La5CaSe4 (space group I4/m)
functional: ML-r²SCAN+rVV10
resistivity times mean free path: 21 ×10⁻¹⁶ Ω m²

Sc3Sb5Sn2 (space group P4/mbm, no. 127)
functional: ML-r²SCAN
resistivity times mean free path: 21 ×10⁻¹⁶ Ω m²